Surrogate-model predictions (not first-principles results):

We ran ML-r2SCAN on cubic lanthanum tin bismuth sulfide La$_6$SnBiS$_2$ in No. 221 and found that its imaginary dielectric function ε$_2$ (interband only) at 0.5 eV is 58.

We ran ML-r2SCAN on tetragonal Ba$_2$Sc$_2$Ga$_7$Ir$_6$Pt in No. 81 and found that its solar absorptance α$_s$ (opaque) is 45.0 %.